Approximate values from a learned model (not calculations)

Ga2Mg2KH8 (space group Pbam) by ML-DFT (r2SCAN) (remark: without LO-TO splitting) → ω_max(Γ) 1917 1/cm
Gd3BiO6 (space group R-3) by ML-hybrid DFT (HSE06) (remark: without LO-TO splitting) → ω_max(Γ) 581 1/cm